Surrogate-model predictions (not calculations):

Formula; Theory; Remark; Result
Cmc21 K2S3(110) on Cmcm Gd3NbO7(111); ML-r2SCAN+rVV10 with HSE06 band edges; 4f levels left out; valence band offset ΔE_v (positive if lower in Gd3NbO7) 1.80 eV
GdScO3 (110) grown on ScAuSn (110); ML-r2SCAN+rVV10 with HSE06 band edges; 4f levels left out; valence band offset ΔE_v (positive if lower in ScAuSn) -3.92 eV
P4/nmm BiOF(001) on I-42d CuGaS2(101); ML-r2SCAN+rVV10 with HSE06 band edges; -; valence band offset ΔE_v (positive if lower in CuGaS2) -2.64 eV
Sr2Ta2O7 (010) grown on MgF2 (100); ML-r2SCAN+rVV10 with HSE06 band edges; -; valence band offset ΔE_v (positive if lower in MgF2) 2.96 eV
Ge4As2Te7 (0001) grown on rhombohedral GeTe (11-20); ML-r2SCAN+rVV10 with HSE06 band edges; -; valence band offset ΔE_v (positive if lower in GeTe) 0.15 eV
R-3c GaF3(10-14) on I-42d CuInS2(110); ML-r2SCAN+rVV10 with HSE06 band edges; -; valence band offset ΔE_v (positive if lower in CuInS2) -5.52 eV
RbNdSe2 (10-14) grown on AgScO2 (01-12), lattice match 2; ML-r2SCAN+rVV10 with HSE06 band edges; 4f levels left out; valence band offset ΔE_v (positive if lower in AgScO2) 0.95 eV
ZnSe (110) grown on LaCuOS (001); ML-r2SCAN+rVV10 with HSE06 band edges; -; valence band offset ΔE_v (positive if lower in LaCuOS) -0.94 eV
Cu2MgSiS4 (010) grown on Nb2O5 (100); ML-r2SCAN+rVV10 with HSE06 band edges; -; valence band offset ΔE_v (positive if lower in Nb2O5) 2.84 eV
Ba2OTe (001) grown on CsPbF3 (100); ML-r2SCAN+rVV10 with HSE06 band edges; -; valence band offset ΔE_v (positive if lower in CsPbF3) 0.82 eV
hexagonal BN (0001) grown on rhombohedral Ga2O3 (01-12); ML-r2SCAN+rVV10 with HSE06 band edges; -; valence band offset ΔE_v (positive if lower in Ga2O3) 1.29 eV
TiPtGe (110) grown on B2O3 (01-11); ML-r2SCAN+rVV10 with HSE06 band edges; -; valence band offset ΔE_v (positive if lower in B2O3) 4.67 eV
MgCl2 (0001) grown on ZnWO4 (111); ML-r2SCAN+rVV10 with HSE06 band edges; -; valence band offset ΔE_v (positive if lower in ZnWO4) -0.44 eV
AlAs (110) grown on CaCrO4 (101); ML-r2SCAN+rVV10 with HSE06 band edges; -; valence band offset ΔE_v (positive if lower in CaCrO4) 3.00 eV
tetragonal GeO2 (100) grown on AlAs (110); ML-r2SCAN+rVV10 with HSE06 band edges; -; valence band offset ΔE_v (positive if lower in AlAs) -3.06 eV
rhombohedral Al2O3 (0001) grown on Th3P4 (100); ML-r2SCAN+rVV10 with HSE06 band edges; -; valence band offset ΔE_v (positive if lower in Th3P4) -4.15 eV
MgTe (11-20) grown on Cu2CdSnTe4 (001); ML-r2SCAN+rVV10 with HSE06 band edges; -; valence band offset ΔE_v (positive if lower in Cu2CdSnTe4) -1.12 eV
P4/nmm PrOI(001) on Fm-3m BaF2(111); ML-r2SCAN+rVV10 with HSE06 band edges; 4f levels left out; valence band offset ΔE_v (positive if lower in BaF2) 2.29 eV
BaO2 (001) grown on HfS2 (0001); ML-r2SCAN+rVV10 with HSE06 band edges; -; valence band offset ΔE_v (positive if lower in HfS2) 0.59 eV
RbErS2 (10-14) grown on ZnSnAs2 (110); ML-r2SCAN+rVV10 with HSE06 band edges; 4f levels left out; valence band offset ΔE_v (positive if lower in ZnSnAs2) -1.29 eV
BaS (100) grown on hexagonal MoTe2 (0001), lattice match 2; ML-r2SCAN+rVV10 with HSE06 band edges; -; valence band offset ΔE_v (positive if lower in MoTe2) -0.18 eV
La2Zr2O7 (110) grown on Si (110), lattice match 3; ML-r2SCAN+rVV10 with HSE06 band edges; -; valence band offset ΔE_v (positive if lower in Si) -3.18 eV
As2Te3 (001) grown on CaMg2Bi2 (0001); ML-r2SCAN+rVV10 with HSE06 band edges; -; valence band offset ΔE_v (positive if lower in CaMg2Bi2) -0.98 eV
Ag3PSe4 (010) grown on SrCaSi (001); ML-r2SCAN+rVV10 with HSE06 band edges; -; valence band offset ΔE_v (positive if lower in SrCaSi) -0.86 eV
Sr4As2O (001) grown on KCl (100); ML-r2SCAN+rVV10 with HSE06 band edges; -; valence band offset ΔE_v (positive if lower in KCl) 4.16 eV
CuAlS2 (101) grown on InP (110); ML-r2SCAN+rVV10 with HSE06 band edges; -; valence band offset ΔE_v (positive if lower in InP) -0.29 eV
LiH (100) grown on AuI (001), lattice match 2; ML-r2SCAN+rVV10 with HSE06 band edges; -; valence band offset ΔE_v (positive if lower in AuI) 0.01 eV
BaTe2 (112) grown on Mg2Si (111); ML-r2SCAN+rVV10 with HSE06 band edges; -; valence band offset ΔE_v (positive if lower in Mg2Si) -0.39 eV
R-3c AlF3(01-12) on R-3m Sr2NI(0001); ML-r2SCAN+rVV10 with HSE06 band edges; -; valence band offset ΔE_v (positive if lower in Sr2NI) -6.50 eV
R3m MoS2(0001) on P-62m CaP(10-10); ML-r2SCAN+rVV10 with HSE06 band edges; -; valence band offset ΔE_v (positive if lower in CaP) -0.67 eV
PbTi3O7 (001) grown on CaCrO4 (100); ML-r2SCAN+rVV10 with HSE06 band edges; -; valence band offset ΔE_v (positive if lower in CaCrO4) 1.72 eV
MgAl2Se4 (0001) grown on YCuO2 (11-20); ML-r2SCAN+rVV10 with HSE06 band edges; -; valence band offset ΔE_v (positive if lower in YCuO2) -0.51 eV